Values estimated by a neural network for materials that may not exist (not simulated directly).

Q: What does ML-r²SCAN give for Hf4InB2 (Cmcm)?
A: The intraband plasma frequency is 3.49 eV.

Task: estimate the ML-HSE06+SOC result for the Mg0.125Cd0.0625Zn0.8125O/GaN heterojunction, strained to GaN (0001) (remark: this method failed a lab check).
Answer: CBO (GaN relative to Mg0.125Cd0.0625Zn0.8125O) 0.36 eV

Task: estimate the ML-r2SCAN+rVV10 with HSE06 band edges result for ML GeSe in contact with Cu (100) (remark: this method failed a lab check).
Answer: electron barrier height 0.81 eV

Q: What does ML-r2SCAN+rVV10 with HSE06 band edges give for LaOBr (001) (matlockite type) with a Tl (0001) overlayer?
A: The electron barrier height is 1.00 eV.

Task: estimate the ML-HSE06+SOC result for the Al0.125In0.875P/AlSb0.375As0.625 heterojunction, strained to In0.375Al0.625As (001) (remark: this method failed a lab check).
Answer: VBO (In0.875Al0.125P relative to AlAs0.625Sb0.375) -0.48 eV

Task: estimate the ML-r2SCAN with HSE06 band edges result for Ce on Zn's site in Zn3Mo2O9 (P21/m) (in the growth that favours it most) (remark: further charges may be stable).
Answer: formation energy with the Fermi level at midgap 1.26 eV

Task: estimate the ML-r²SCAN result for monoclinic CaYGa3S7 (P21) (remark: without LO-TO splitting).
Answer: highest-frequency Γ mode without LO–TO splitting 412 cm⁻¹

Task: estimate the ML-r²SCAN result for a (11-20)-oriented surface of trigonal Y2NI2 (P-3m1).
Answer: work function φ 3.20 eV

Q: What does ML-HSE06+SOC give for the AlP0.125As0.875/AlP0.0625As0.9375 heterojunction, strained to GaAs (001) (remark: this method failed a lab check)?
A: The CBO (AlAs0.9375P0.0625 relative to AlAs0.875P0.125) is 0.03 eV.

Task: estimate the ML-r²SCAN result for the Va(O)^{×} defect in rhombohedral Fe6SO12 (R-3) (in the oxygen-rich limit).
Answer: formation enthalpy 2.76 eV

Task: estimate the ML-HSE06+SOC result for the In0.4375Ga0.5625As0.4375Sb0.5625/Cd0.6875Hg0.3125Se heterojunction, strained to InAs (001) (remark: this method failed a lab check).
Answer: CBO (Hg0.3125Cd0.6875Se relative to In0.4375Ga0.5625As0.4375Sb0.5625) -0.46 eV

Q: What does ML-r2SCAN+rVV10 give for Ga14In9Se77 glass (at.%) (remark: a learned potential made the glass)?
A: The modulus of elasticity in tension is 21.2 GPa.